Machine-learning estimates, not calculations

| Crystal | Functional | Remark | Work of separation W_sep [J m⁻²] |
|---|---|---|---|
| cubic PdCu3(110) grown on tetragonal Mn2Au(001) | surrogate r2SCAN+rVV10 | - | 3.09 |
| tetragonal CdGeAs2(100) grown on rhombohedral NaInSe2(10-14) | surrogate r2SCAN+rVV10 | - | 0.58 |
| monoclinic TaAs2(20-1) grown on anti-PbCl2-type Cs2S(001) | surrogate r2SCAN+rVV10 | this method failed a lab check: work of separation | 0.65 |
| tetragonal VNi3(001) grown on pyrochlore Gd2Ti2O7(110) | surrogate r2SCAN+rVV10 | this method failed a lab check: work of separation | 2 |
| I4/mcm Nb5Si3(100) on Fm-3m Ir(111) | surrogate r2SCAN+rVV10 | - | 4.92 |
| cubic TaN(100) grown on trigonal MgO2H2(0001) | surrogate r2SCAN+rVV10 | this method failed a lab check: work of separation | 0.51 |
| cubic ScS(100) grown on cubic NaF(100) | surrogate r2SCAN+rVV10 | this method failed a lab check: work of separation | 0.26 |
| cubic La(111) grown on rhombohedral Ni3S2(01-12) | surrogate r2SCAN+rVV10 | - | 3.11 |
| cubic TbHg(111) grown on hexagonal Mg(10-10) | surrogate r2SCAN+rVV10 | - | 1.67 |
| cubic SrTl(111) grown on hexagonal perovskite Ba5Ta4O15(0001) | surrogate r2SCAN+rVV10 | this method failed a lab check: work of separation | 1.53 |
| bcc Mo(111) grown on bcc Li(111) | surrogate r2SCAN+rVV10 | - | 2.38 |
| tetragonal Ga2AsP(112) [zincblende (110)] grown on cubic GaP(100) | surrogate r2SCAN+rVV10 | - | 1.52 |
| L12 CuAu3(110) grown on hexagonal Zr5Al3C(10-10) | surrogate r2SCAN+rVV10 | - | 3.57 |
| Sc(0001) on Si2N2O(010) (sinoite structure) | surrogate r2SCAN+rVV10 | this method failed its lab check | 3.27 |
| Im-3m Mo(100) on F-43m InSb(110) | surrogate r2SCAN+rVV10 | this method failed a lab check: work of separation | 2.59 |
| P21/m ZrTe3(10-1) on P63/mcm Zr5Ge3(10-10) | surrogate r2SCAN+rVV10 | - | 2.48 |